Surrogate-model predictions

Task: estimate the ML-estimated r²SCAN+rVV10 result for an I4/mcm Cr₅B₃ (001)/P6̄m2 MoC (101̄1) junction.
Answer: interfacial work of separation 5.56 J m-2

Q: What does ML-estimated r²SCAN+rVV10 give for a F4̄3m InSb (111)A/Fm3̄m Mg₂Sn (111) junction?
A: The interfacial work of separation is 0.98 J m-2.

Task: estimate the ML-estimated r²SCAN+rVV10 result for a Pm3̄m NbRh₃ (111)/R3̄m Ti₅Al₂C₃ (0001) junction.
Answer: interfacial work of separation 5.2 J m-2

Task: estimate the ML-estimated r²SCAN+rVV10 result for a P6₃mc ZnO (101̄0)/I4/mmm Na₂HgO₂ (001) junction.
Answer: interfacial work of separation 0.82 J m-2

Q: What does ML-estimated r²SCAN+rVV10 give for a Fd3̄m Ge (100)/P6̄2m SrP (101̄0) junction?
A: The interfacial work of separation is 1.62 J m-2.

Task: estimate the ML-estimated r²SCAN+rVV10 result for a Pm3̄m NbRh₃ (100)/P2₁3 CoSi (100) junction.
Answer: interfacial work of separation 4.4 J m-2

Q: What does ML-estimated r²SCAN+rVV10 give for a Fm3̄m LaH₂ (111)/Fd3̄m Ti₂C (111) junction?
A: The interfacial work of separation is 2.43 J m-2.

Q: What does ML-estimated r²SCAN+rVV10 give for a P6₃/mmc RhTe (101̄1)/I4₁/amd Mo₂N (101) junction?
A: The interfacial work of separation is 3.76 J m-2.

Task: estimate the ML-estimated r²SCAN+rVV10 result for a Fm3̄m LaH₂ (111)/P3̄m1 Zr₅Te₆ (112̄0) junction.
Answer: interfacial work of separation 1.45 J m-2

Q: What does ML-estimated r²SCAN+rVV10 give for a Pnma Fe₃C (010)/R3̄c Al₂O₃ (011̄2) junction (remark: this method failed a lab check: work of separation)?
A: The interfacial work of separation is 2.6 J m-2.

Q: What does ML-estimated r²SCAN+rVV10 give for a Fm3̄m Al (100)/R32 Ni₃S₂ (011̄2) junction?
A: The interfacial work of separation is 2.94 J m-2.

Q: What does ML-estimated r²SCAN+rVV10 give for a P6/mmm TaB₂ (101̄1)/P6/mmm HfB₂ (101̄1) junction?
A: The interfacial work of separation is 5.65 J m-2.

Task: estimate the ML-estimated r²SCAN+rVV10 result for a Fm3̄m NiSi₂ (110)/C2 Ni₅Ge₃ (100) junction.
Answer: interfacial work of separation 3.14 J m-2

Task: estimate the ML-estimated r²SCAN+rVV10 result for a P6₃/mmc Sr (0001)/P6₃/mmc PtSn (101̄0) junction.
Answer: interfacial work of separation 1.93 J m-2

Task: estimate the ML-estimated r²SCAN+rVV10 result for a P6₃/mcm Ti₅Si₃ (101̄0)/Pna2₁ LiB₃O₅ (100) junction (remark: this method failed a lab check: work of separation).
Answer: interfacial work of separation 1.44 J m-2

Task: estimate the ML-estimated r²SCAN+rVV10 result for a P3̄m1 Ta₂C (011̄1)/I4/mcm CuAl₂ (101) junction.
Answer: interfacial work of separation 3.12 J m-2

Task: estimate the ML-estimated r²SCAN+rVV10 result for Cmcm ScGe2(010) on P42/nmc ZrO2(100) (remark: this method failed a lab check: work of separation).
Answer: interfacial work of separation 1.56 J m-2

Q: What does ML-estimated r²SCAN+rVV10 give for a Fd3̄m LiGa (111)/P6₃/mmc Dy (0001) junction?
A: The interfacial work of separation is 1.68 J m-2.

Q: What does ML-estimated r²SCAN+rVV10 give for the Zn (0001)/Ti-ended TiB₂ (0001) interface (remark: this method has passed no lab check, and failed one on pairs that react)?
A: The interfacial work of separation is 3.54 J m-2.

Task: estimate the ML-estimated r²SCAN+rVV10 result for the W (110)/Sn-ended CaSnO₃ (010) interface (remark: this method failed a lab check: a work of adhesion's change between two substrates).
Answer: interfacial work of separation 3.15 J m-2

Q: What does ML-estimated r²SCAN+rVV10 give for R-3 La4Ti3O12(0001) on Pna21 BeSiN2(100)?
A: The interfacial work of separation is 2.8 J m-2.

Q: What does ML-estimated r²SCAN+rVV10 give for a Pm3̄m ZrRu (110)/Pm3̄m ScRh₃ (100) junction?
A: The interfacial work of separation is 4.72 J m-2.

Q: What does ML-estimated r²SCAN+rVV10 give for an I4₁/a BaWO₄ (101)/I4/mmm BaO₂ (110) junction?
A: The interfacial work of separation is 0.55 J m-2.

Task: estimate the ML-estimated r²SCAN+rVV10 result for an Im3̄m Nb (110)/P6₃/mmc Ta₂AlC (0001) junction.
Answer: interfacial work of separation 5.52 J m-2

Q: What does ML-estimated r²SCAN+rVV10 give for a P3̄m1 PdTe₂ (0001)/P4/mcc NbTe₄ (100) junction?
A: The interfacial work of separation is 0.39 J m-2.

Q: What does ML-estimated r²SCAN+rVV10 give for R-3m KNdTe2(10-14) on I-42d SiO2(101)?
A: The interfacial work of separation is 1.58 J m-2.

Task: estimate the ML-estimated r²SCAN+rVV10 result for a P4/mcc NbTe₄ (110)/P4₂/mnm Ti₂N (111) junction.
Answer: interfacial work of separation 2.61 J m-2

Q: What does ML-estimated r²SCAN+rVV10 give for a R3̄ La₄Ti₃O₁₂ (101̄4)/I4/mmm BaO₂ (001) junction?
A: The interfacial work of separation is 0.74 J m-2.

Q: What does ML-estimated r²SCAN+rVV10 give for a Pmn2₁ Cu₂MgSiS₄ (010)/P6₃mc ZnS (101̄0) junction?
A: The interfacial work of separation is 0.56 J m-2.

Task: estimate the ML-estimated r²SCAN+rVV10 result for an I4₁/amd Sn (110)/R3̄m PdCoO₂ (011̄2) junction.
Answer: interfacial work of separation 1.54 J m-2

Q: What does ML-estimated r²SCAN+rVV10 give for P42/mnm Ti2N(110) on Pm-3n V3Sb(110)?
A: The interfacial work of separation is 4.7 J m-2.

Task: estimate the ML-estimated r²SCAN+rVV10 result for a Fm3̄m Co₂FeGa (111)/Fm3̄m Pt (111) junction.
Answer: interfacial work of separation 4.63 J m-2